# ML estimates for known or invented materials (not first-principles results)

We ran ML-r2SCAN meta-GGA on the Ag–Co exchange defect in silver cobalt aluminum oxide (AgCoAl2O4) (#187) (charge: 0) and found that its energy to exchange two nearby atoms is 2.8 eV. We ran ML-r2SCAN meta-GGA on Gd3Ag4Cd2 (Amm2) and found that its bulk modulus is 70 GPa.